ML estimates (not calculations).

(011̄2)-oriented Sr₂CaP₂ surface [P3̄m1], from the bulk band edges
functional: ML-HSE06
ionisation energy: 3.3 eV

(011)-oriented Cs₂AgTaS₄ surface [Fddd], from the bulk band edges
functional: ML-HSE06
ionisation energy: 4.9 eV

(100)-oriented Rb₃PtH₅ surface [I4/mcm], from the bulk band edges
functional: ML-r2SCAN
ionisation energy: 3.4 eV

(001)-oriented FeNbO₄ surface [P2/c], from the bulk band edges
functional: ML-r2SCAN+U
ionisation energy: 7.6 eV

(110)-oriented CuCdSi₂O₆ surface [C2/c], from the bulk band edges
functional: ML-HSE06
ionisation energy: 8.0 eV

Cd5O2(PO4)2 [P-1], (1-10) surface, from the bulk band edges
functional: ML-HSE06
ionisation energy: 7.5 eV

(0001)-oriented SrCd₂O₃ surface [P3̄m1], from the bulk band edges
functional: ML-r2SCAN
ionisation energy: 5.3 eV

(011̄)-oriented C₁₀H₁₁NOS surface [P1̄], from the bulk band edges
functional: ML-r2SCAN+rVV10
ionisation energy: 5.3 eV

(001)-oriented Zn₃In₂O₆ surface [P2₁/m], from the bulk band edges
functional: ML-HSE06
ionisation energy: 7.3 eV

PbS2O3 [Fmm2], (010) surface, from the bulk band edges
functional: ML-HSE06
ionisation energy: 7.1 eV

Sr(H2CrO4)2(HCrO4)2 [P-1], (001) surface, from the bulk band edges
functional: ML-r2SCAN+rVV10
ionisation energy: 8.2 eV

Na3Be2ZnP3 [P-62m], (20-21) surface, from the bulk band edges
functional: ML-HSE06
ionisation energy: 4.1 eV

ZrO2 [P63/mmc], (0001) surface, from the bulk band edges
functional: ML-r2SCAN
ionisation energy: 7.8 eV

(110)-oriented ZnPtTeO₆ surface [P4₂nm], from the bulk band edges
functional: ML-r2SCAN
ionisation energy: 7.7 eV

(0001)-oriented Ca₅Nb₄O₁₅ surface [P3̄m1], from the bulk band edges
functional: ML-HSE06
ionisation energy: 6.7 eV

TiCd2SO7 [Fddd], (010) surface, from the bulk band edges
functional: ML-r2SCAN
ionisation energy: 7.2 eV

(0001)-oriented Bi₂Te₂O surface [R3̄m], from the bulk band edges
functional: ML-HSE06
ionisation energy: 5.3 eV

(112)-oriented BaSb₂F₁₂ surface [P1̄], from the bulk band edges
functional: ML-HSE06
ionisation energy: 11.9 eV

(101̄4)-oriented ordered MgSe₀.₅S₀.₅ surface [R3̄m], from the bulk band edges
functional: ML-HSE06
ionisation energy: 5.5 eV

(110)-oriented Sr₂ZnF₆ surface [Cmce], from the bulk band edges
functional: ML-HSE06
ionisation energy: 8.3 eV

(100)-oriented AlVAsO₆ surface [P4₂nm], from the bulk band edges
functional: ML-r2SCAN
ionisation energy: 7.7 eV

(011̄8)-oriented NaTbO₂ surface [R3̄m], from the bulk band edges
functional: ML-HSE06
remark: 4f levels left out
ionisation energy: 5.5 eV

(110)-oriented AgCu₂PS₄ surface [I4̄2m], from the bulk band edges
functional: ML-r2SCAN+rVV10
ionisation energy: 5.6 eV

(201̄)-oriented RbTiPo₂ surface [C2/c], from the bulk band edges
functional: ML-r2SCAN+rVV10
ionisation energy: 3.7 eV

(110)-oriented Ca₃Sc₄O₉ surface [Cmm2], from the bulk band edges
functional: ML-r2SCAN
ionisation energy: 5.5 eV

(112̄0)-oriented K₃La(PO₄)₂ surface [P3], from the bulk band edges
functional: ML-r2SCAN
ionisation energy: 6.0 eV

NaMgSb [P63/mmc], (10-10) surface, from the bulk band edges
functional: ML-r2SCAN
ionisation energy: 3.3 eV

(100)-oriented Bi₄B₆O₁₅ surface [C2/c], from the bulk band edges
functional: ML-HSE06
ionisation energy: 6.5 eV

K3WO3F3 [R3], (10-14) surface, from the bulk band edges
functional: ML-r2SCAN
ionisation energy: 5.9 eV

In3PS3 [Cmc21], (110) surface, from the bulk band edges
functional: ML-r2SCAN+rVV10
ionisation energy: 6.1 eV

BeMoO4 [P-43m], (211) surface, from the bulk band edges
functional: ML-r2SCAN
ionisation energy: 9.0 eV

(101̄4)-oriented Gd₂O₃ surface [R3̄c], from the bulk band edges
functional: ML-HSE06
ionisation energy: 6.2 eV